Machine-learning estimates, not calculations

Within ML-estimated HSE06, the C(La)–Nb(La) pair in hexagonal lanthanum(III) oxide is found to have an E_bind (C(La)′′′ + Nb(La)^× ⇌ (C(La)-Nb(La))′′′, isolated defects minus complex) of 1.5 eV. The Mg(Si)–O(Si) pair in zinc-blende SiGe (an ordered alloy) was studied in ML-estimated HSE06, where its E_bind (Mg(Si)′′ + O(Si)^• ⇌ (Mg(Si)-O(Si))′, isolated defects minus complex) equals 1.18 eV.